Estimated by a model fitted to DFT

## monoclinic hafnia [P2₁/c], Crᵢ–V_O
estimated hybrid DFT (HSE06) results
remark: shallow levels aren't counted
(1-/0) acceptor level above the valence band: 4.91 eV